# Properties predicted by machine learning for known or invented materials (not calculations)

With ML-DFT (PBEsol), we obtain for the (31-6) surface of La3Hf4Zr3Sc2N12 [Cm] an E_vac − EF of 1.9 eV. With ML-r²SCAN with HSE06's shift, we obtain for glassy 39.5SnO2·16.3Ta2O5·24.4ZrO2·19.8SrO (remark: a learned potential made the glass; this method failed a lab check) an estimated E_Tauc of 4.5 eV. With ML-r²SCAN+rVV10 with HSE06 band edges, we obtain for the Ag(111)–Ga2O3(01−12) (corundum structure) interface an n-type SBH of 1.4 eV. Calculations on Ba5YSe6 [C2/m] with ML-r²SCAN+rVV10 yield a bulk modulus B of 46 GPa. With ML-r²SCAN+rVV10, we obtain for the cubic SrTl(110)/cubic CeO2(110) interface (remark: this method failed a lab check) a work of separation of 1.9 J/m^2. With ML-DD-r²SCANH with spin-orbit coupling, we obtain for Rb6Ca3Se5S7 [Pn-3] an estimated energy gap of 3.6 eV. Calculations on the KTaxNb1−xO3 (x = 0.25)/AgTaO3 heterojunction grown on SrTiO3(001) with an ML model of a dielectric-dependent hybrid+SOC (remark: this method failed a lab check) yield a valence band offset (KTa0.25Nb0.75O3 relative to AgTaO3) of -0.6 eV. With ML-r²SCAN+rVV10 with HSE06 band edges, we obtain for BiOCl monolayer in contact with 1T-TaSe2 (remark: this method failed a lab check) an n-type SBH of 0.4 eV.